| Formula | Functional | Remark | Result |
|---|---|---|---|
| junction between KTa$_{x}$Nb$_{1-x}$O$_{3}$ (x = 0.5) and La$_{x}$Y$_{1-x}$ScO$_{3}$ (x = 0.5) on SrTiO$_{3}$(001) | an ML model of a dielectric-dependent hybrid with spin–orbit coupling | this method failed a lab check | ΔE$_{v}$ (KTa$_{0.5}$Nb$_{0.5}$O$_{3}$ relative to La$_{0.5}$Y$_{0.5}$ScO$_{3}$) -0.1 eV |
| junction between β-Al$_{0.25}$In$_{0.5}$Ga$_{1.25}$O$_{3}$ and β-(In$_{x}$Ga$_{1-x}$)$_{2}$O$_{3}$ (x = 0.25) on β-Ga$_{2}$O$_{3}$(001) | an ML model of a dielectric-dependent hybrid with spin–orbit coupling | this method failed a lab check | ΔE$_{v}$ (β-Al$_{0.25}$In$_{0.5}$Ga$_{1.25}$O$_{3}$ relative to β-In$_{0.5}$Ga$_{1.5}$O$_{3}$) 0.1 eV |
| junction between SrZr$_{x}$Sn$_{1-x}$O$_{3}$ (x = 0.25) and BaZr$_{x}$Ge$_{1-x}$O$_{3}$ (x = 0.5) on K$_{0.5}$Na$_{0.5}$Ta$_{0.25}$Nb$_{0.75}$O$_{3}$(001) | an ML model of a dielectric-dependent hybrid with spin–orbit coupling | this method failed a lab check | ΔE$_{v}$ (SrZr$_{0.25}$Sn$_{0.75}$O$_{3}$ relative to BaZr$_{0.5}$Ge$_{0.5}$O$_{3}$) -0.4 eV |
| junction between SrZr$_{x}$Hf$_{1-x}$O$_{3}$ (x = 0.75) and PbZrO$_{3}$ on LaSc$_{0.75}$In$_{0.25}$O$_{3}$(001) | an ML model of a dielectric-dependent hybrid with spin–orbit coupling | this method failed a lab check | ΔE$_{v}$ (SrZr$_{0.75}$Hf$_{0.25}$O$_{3}$ relative to PbZrO$_{3}$) -1.3 eV |
| junction between β-AlIn$_{x}$Ga$_{1-x}$O$_{3}$ (x = 0.5) and β-(Al$_{x}$Ga$_{1-x}$)$_{2}$O$_{3}$ (x = 0.25) on β-Al$_{0.75}$Ga$_{1.25}$O$_{3}$(001) | an ML model of a dielectric-dependent hybrid with spin–orbit coupling | this method failed a lab check | ΔE$_{v}$ (β-AlIn$_{0.5}$Ga$_{0.5}$O$_{3}$ relative to β-Al$_{0.5}$Ga$_{1.5}$O$_{3}$) 0.1 eV |
| junction between β-Al$_{0.5}$In$_{0.25}$Ga$_{1.25}$O$_{3}$ and β-Al$_{x}$In$_{1-x}$GaO$_{3}$ (x = 0.5) on β-Al$_{0.25}$Ga$_{1.75}$O$_{3}$(001) | an ML model of a dielectric-dependent hybrid with spin–orbit coupling | this method failed a lab check | ΔE$_{v}$ (β-Al$_{0.5}$In$_{0.25}$Ga$_{1.25}$O$_{3}$ relative to β-Al$_{0.5}$In$_{0.5}$GaO$_{3}$) -0.2 eV |
| junction between La$_{x}$Bi$_{1-x}$ScO$_{3}$ (x = 0.5) and NaTa$_{x}$Sb$_{1-x}$O$_{3}$ (x = 0.5) on SrTi$_{0.25}$Ge$_{0.75}$O$_{3}$(001) | an ML model of a dielectric-dependent hybrid with spin–orbit coupling | this method failed a lab check | ΔE$_{v}$ (La$_{0.5}$Bi$_{0.5}$ScO$_{3}$ relative to NaTa$_{0.5}$Sb$_{0.5}$O$_{3}$) 1.6 eV |
| junction between CaTiO$_{3}$ and SrTiO$_{3}$ on LaGaO$_{3}$(001) | an ML model of a dielectric-dependent hybrid with spin–orbit coupling | this method failed a lab check | ΔE$_{v}$ (CaTiO$_{3}$ relative to SrTiO$_{3}$) -0.2 eV |
| junction between K$_{x}$Na$_{1-x}$TaO$_{3}$ (x = 0.5) and BaZr$_{x}$Ti$_{1-x}$O$_{3}$ (x = 0.5) on KNbO$_{3}$(001) | an ML model of a dielectric-dependent hybrid with spin–orbit coupling | this method failed a lab check | ΔE$_{v}$ (K$_{0.5}$Na$_{0.5}$TaO$_{3}$ relative to BaZr$_{0.5}$Ti$_{0.5}$O$_{3}$) -0.1 eV |
| junction between Sr$_{x}$Ca$_{1-x}$SnO$_{3}$ (x = 0.5) and SrSn$_{x}$Ti$_{1-x}$O$_{3}$ (x = 0.5) on SrTiO$_{3}$(001) | an ML model of a dielectric-dependent hybrid with spin–orbit coupling | this method failed a lab check | ΔE$_{v}$ (Sr$_{0.5}$Ca$_{0.5}$SnO$_{3}$ relative to SrSn$_{0.5}$Ti$_{0.5}$O$_{3}$) -0.4 eV |
| junction between BaTiO$_{3}$ and K$_{x}$Na$_{1-x}$SbO$_{3}$ (x = 0.5) on Ba$_{0.5}$Ca$_{0.5}$HfO$_{3}$(001) | an ML model of a dielectric-dependent hybrid with spin–orbit coupling | this method failed a lab check | ΔE$_{v}$ (BaTiO$_{3}$ relative to K$_{0.5}$Na$_{0.5}$SbO$_{3}$) 0.6 eV |
| KTa0.5Nb0.5O3/SrSnO3 on LSAT(001) | an ML model of a dielectric-dependent hybrid with spin–orbit coupling | this method failed a lab check | ΔE$_{v}$ (KTa$_{0.5}$Nb$_{0.5}$O$_{3}$ relative to SrSnO$_{3}$) 0.5 eV |
| junction between β-(Al$_{x}$Ga$_{1-x}$)$_{2}$O$_{3}$ (x = 0.625) and β-(Al$_{x}$Ga$_{1-x}$)$_{2}$O$_{3}$ (x = 0.375) on β-AlIn$_{0.25}$Ga$_{0.75}$O$_{3}$(010) | an ML model of a dielectric-dependent hybrid with spin–orbit coupling | this method failed a lab check | ΔE$_{v}$ (β-Al$_{1.25}$Ga$_{0.75}$O$_{3}$ relative to β-Al$_{0.75}$Ga$_{1.25}$O$_{3}$) -0.1 eV |
| junction between β-(Al$_{x}$Ga$_{1-x}$)$_{2}$O$_{3}$ (x = 0.375) and β-Al$_{1.5}$In$_{0.25}$Ga$_{0.25}$O$_{3}$ on β-Al$_{0.5}$Ga$_{1.5}$O$_{3}$($\bar{2}$01) | an ML model of a dielectric-dependent hybrid with spin–orbit coupling | this method failed a lab check | ΔE$_{v}$ (β-Al$_{0.75}$Ga$_{1.25}$O$_{3}$ relative to β-Al$_{1.5}$In$_{0.25}$Ga$_{0.25}$O$_{3}$) 0.0 eV |
| junction between PbSn$_{x}$Ti$_{1-x}$O$_{3}$ (x = 0.5) and K$_{0.5}$Na$_{0.5}$Ta$_{0.25}$Nb$_{0.75}$O$_{3}$ on SrTiO$_{3}$(001) | an ML model of a dielectric-dependent hybrid with spin–orbit coupling | this method failed a lab check | ΔE$_{v}$ (PbSn$_{0.5}$Ti$_{0.5}$O$_{3}$ relative to K$_{0.5}$Na$_{0.5}$Ta$_{0.25}$Nb$_{0.75}$O$_{3}$) 0.9 eV |
| junction between PbSnO$_{3}$ and LaScO$_{3}$ on Ba$_{0.5}$Sr$_{0.5}$TiO$_{3}$(001) | an ML model of a dielectric-dependent hybrid with spin–orbit coupling | this method failed a lab check | ΔE$_{v}$ (PbSnO$_{3}$ relative to LaScO$_{3}$) 0.5 eV |
| junction between β-(Al$_{x}$Ga$_{1-x}$)$_{2}$O$_{3}$ (x = 0.625) and β-Ga$_{2}$O$_{3}$ on β-Al$_{1.25}$Ga$_{0.75}$O$_{3}$($\bar{2}$01) | an ML model of a dielectric-dependent hybrid with spin–orbit coupling | this method failed a lab check | ΔE$_{v}$ (β-Al$_{1.25}$Ga$_{0.75}$O$_{3}$ relative to β-Ga$_{2}$O$_{3}$) -0.3 eV |
| junction between β-AlIn$_{x}$Ga$_{1-x}$O$_{3}$ (x = 0.25) and β-Al$_{0.5}$In$_{0.25}$Ga$_{1.25}$O$_{3}$ on β-Al$_{0.5}$Ga$_{1.5}$O$_{3}$(001) | an ML model of a dielectric-dependent hybrid with spin–orbit coupling | this method failed a lab check | ΔE$_{v}$ (β-AlIn$_{0.25}$Ga$_{0.75}$O$_{3}$ relative to β-Al$_{0.5}$In$_{0.25}$Ga$_{1.25}$O$_{3}$) -0.2 eV |
| junction between NaNbO$_{3}$ and SrHfO$_{3}$ on BaTiO$_{3}$(001) | an ML model of a dielectric-dependent hybrid with spin–orbit coupling | this method failed a lab check | ΔE$_{v}$ (NaNbO$_{3}$ relative to SrHfO$_{3}$) 0.5 eV |
| NaTa0.5Sb0.5O3/Ba0.5Ca0.5Sn0.25Ge0.75O3 on SrHf0.5Ge0.5O3(001) | an ML model of a dielectric-dependent hybrid with spin–orbit coupling | this method failed a lab check | ΔE$_{v}$ (NaTa$_{0.5}$Sb$_{0.5}$O$_{3}$ relative to Ba$_{0.5}$Ca$_{0.5}$Sn$_{0.25}$Ge$_{0.75}$O$_{3}$) -0.4 eV |
| junction between KTaO$_{3}$ and Ba$_{x}$Pb$_{1-x}$SnO$_{3}$ (x = 0.5) on PbZr$_{0.25}$Ti$_{0.75}$O$_{3}$(001) | an ML model of a dielectric-dependent hybrid with spin–orbit coupling | this method failed a lab check | ΔE$_{v}$ (KTaO$_{3}$ relative to Ba$_{0.5}$Pb$_{0.5}$SnO$_{3}$) -0.3 eV |
| junction between BiScO$_{3}$ and KTa$_{x}$Nb$_{1-x}$O$_{3}$ (x = 0.5) on SrTiO$_{3}$(001) | an ML model of a dielectric-dependent hybrid with spin–orbit coupling | this method failed a lab check | ΔE$_{v}$ (BiScO$_{3}$ relative to KTa$_{0.5}$Nb$_{0.5}$O$_{3}$) 1.0 eV |
| junction between La$_{0.5}$Y$_{0.5}$Al$_{0.5}$In$_{0.5}$O$_{3}$ and CaHf$_{x}$Ti$_{1-x}$O$_{3}$ (x = 0.75) on SrSnO$_{3}$(001) | an ML model of a dielectric-dependent hybrid with spin–orbit coupling | this method failed a lab check | ΔE$_{v}$ (La$_{0.5}$Y$_{0.5}$Al$_{0.5}$In$_{0.5}$O$_{3}$ relative to CaHf$_{0.75}$Ti$_{0.25}$O$_{3}$) 0.2 eV |
| BaHf0.5Ti0.5O3/SrZr0.25Sn0.75O3 on PbZr0.75Ti0.25O3(001) | an ML model of a dielectric-dependent hybrid with spin–orbit coupling | this method failed a lab check | ΔE$_{v}$ (BaHf$_{0.5}$Ti$_{0.5}$O$_{3}$ relative to SrZr$_{0.25}$Sn$_{0.75}$O$_{3}$) 0.6 eV |
| junction between LaYO$_{3}$ and LaLuO$_{3}$ on BiIn$_{0.5}$Y$_{0.5}$O$_{3}$(001) | an ML model of a dielectric-dependent hybrid with spin–orbit coupling | this method failed a lab check | ΔE$_{v}$ (LaYO$_{3}$ relative to LaLuO$_{3}$) -0.3 eV |
| La0.5Y0.5Al0.75Sc0.25O3/La0.5Y0.5LuO3 on SrTiO3(001) | an ML model of a dielectric-dependent hybrid with spin–orbit coupling | this method failed a lab check | ΔE$_{v}$ (La$_{0.5}$Y$_{0.5}$Al$_{0.75}$Sc$_{0.25}$O$_{3}$ relative to La$_{0.5}$Y$_{0.5}$LuO$_{3}$) -0.6 eV |
| junction between β-AlIn$_{x}$Ga$_{1-x}$O$_{3}$ (x = 0.25) and β-AlGaO$_{3}$ on β-Al$_{0.25}$In$_{0.25}$Ga$_{1.5}$O$_{3}$(001) | an ML model of a dielectric-dependent hybrid with spin–orbit coupling | this method failed a lab check | ΔE$_{v}$ (β-AlIn$_{0.25}$Ga$_{0.75}$O$_{3}$ relative to β-AlGaO$_{3}$) 0.0 eV |
| junction between β-(In$_{x}$Ga$_{1-x}$)$_{2}$O$_{3}$ (x = 0.125) and β-AlIn$_{x}$Ga$_{1-x}$O$_{3}$ (x = 0.25) on β-AlIn$_{0.25}$Ga$_{0.75}$O$_{3}$($\bar{2}$01) | an ML model of a dielectric-dependent hybrid with spin–orbit coupling | this method failed a lab check | ΔE$_{v}$ (β-In$_{0.25}$Ga$_{1.75}$O$_{3}$ relative to β-AlIn$_{0.25}$Ga$_{0.75}$O$_{3}$) 0.2 eV |
| junction between AgNbO$_{3}$ and Ba$_{x}$Ca$_{1-x}$SnO$_{3}$ (x = 0.5) on SrTiO$_{3}$(001) | an ML model of a dielectric-dependent hybrid with spin–orbit coupling | this method failed a lab check | ΔE$_{v}$ (AgNbO$_{3}$ relative to Ba$_{0.5}$Ca$_{0.5}$SnO$_{3}$) 1.5 eV |
| junction between β-Al$_{0.75}$In$_{0.5}$Ga$_{0.75}$O$_{3}$ and β-Al$_{1.25}$In$_{0.25}$Ga$_{0.5}$O$_{3}$ on β-Al$_{0.25}$In$_{0.25}$Ga$_{1.5}$O$_{3}$(010) | an ML model of a dielectric-dependent hybrid with spin–orbit coupling | this method failed a lab check | ΔE$_{v}$ (β-Al$_{0.75}$In$_{0.5}$Ga$_{0.75}$O$_{3}$ relative to β-Al$_{1.25}$In$_{0.25}$Ga$_{0.5}$O$_{3}$) 0.2 eV |
| junction between LaScO$_{3}$ and NaTaO$_{3}$ on NdGaO$_{3}$(001) | an ML model of a dielectric-dependent hybrid with spin–orbit coupling | this method failed a lab check | ΔE$_{v}$ (LaScO$_{3}$ relative to NaTaO$_{3}$) 0.4 eV |
| junction between β-(In$_{x}$Ga$_{1-x}$)$_{2}$O$_{3}$ (x = 0.125) and β-Al$_{0.75}$In$_{0.5}$Ga$_{0.75}$O$_{3}$ on β-Al$_{1.25}$In$_{0.25}$Ga$_{0.5}$O$_{3}$(010) | an ML model of a dielectric-dependent hybrid with spin–orbit coupling | this method failed a lab check | ΔE$_{v}$ (β-In$_{0.25}$Ga$_{1.75}$O$_{3}$ relative to β-Al$_{0.75}$In$_{0.5}$Ga$_{0.75}$O$_{3}$) -0.1 eV |